Surrogate-model predictions

Task: estimate the ML-predicted r2SCAN+rVV10 result for hexagonal zirconium(0001)/chalcopyrite magnesium germanium arsenide (110) (remark: this method failed a lab check: work of separation).
Answer: work of separation 2.6 J/m²

Q: What does ML-predicted r2SCAN+rVV10 give for the scandium(0001)/zirconium nitride (001) interface (remark: this method has passed no lab check, and failed one on pairs that react)?
A: The work of separation is 2.67 J/m².

Q: What does ML-predicted r2SCAN+rVV10 give for Al(001) on YF3(001) (β-YF3 structure) (remark: this method failed a lab check: a work of adhesion's change between two substrates)?
A: The work of separation is 0.56 J/m².

Task: estimate the ML-predicted r2SCAN+rVV10 result for orthorhombic rhodium(III) sulfide (100)/orthorhombic strontium hydride (001).
Answer: work of separation 1.19 J/m²